Approximate values: calculated results with some random noise added.

The approximate r²SCAN functional places the segregation energy at the deepest site for a solid solution of barium in palladium at a temperature of 850 K at -2.1 eV.
Within the approximate r²SCAN approximation, the segregation energy at the deepest site for a solid solution of vanadium in copper at a temperature of 450 K takes the value -0.48 eV.
For reference, the approximate r²SCAN segregation energy at the deepest site for a solid solution of gold in tantalum at a temperature of 650 K is about -0.3 eV.
System: a solid solution of rhodium in molybdenum at a temperature of 400 K; functional: approximate r²SCAN; segregation energy at the deepest site: about -1.49 eV.
Next is a solid solution of bismuth in tungsten at a temperature of 600 K, where approximate r²SCAN puts the segregation energy at the deepest site at -3.00 eV.
Approximate r²SCAN predicts the segregation energy at the deepest site for a solid solution of scandium in iridium at a temperature of 750 K to be -0.8 eV.
In the approximate r²SCAN description of Mg in Au at 900 K, the segregation energy at the deepest site is -0.21 eV.
